Learned estimates of DFT results for materials that may not exist (not simulated directly):

- Ba2ScAlS5 [Cmc21]: ML-r²SCAN + spin-orbit coupling conduction spin splitting 0.0 meV
- SrCdAsI [R-3m]: ML-r²SCAN+rVV10 electron mass (along c) 0.98 m_e
- LiTlTeSe [#24]: ML-r²SCAN+rVV10 hole mass (along c) 0.78 m_e
- CuFePO6 [C2/c], at 300 K: ML-r²SCAN+U heat capacity weighted anharmonic linewidth percent of frequency 1.42
- YTi8Bi5O25 [#12]: ML-r²SCAN + spin-orbit coupling valence spin splitting coefficient α 0.0000 eV Å
- Ca2ScVO6 [#225]: ML-r²SCAN Debye temperature 715 K
- CsLiRe2O8 [#164]: ML-r²SCAN magnetic moment 0.000 μB per atom
- SrNa2MgF6 [#14]: ML-r²SCAN Young's modulus 76 GPa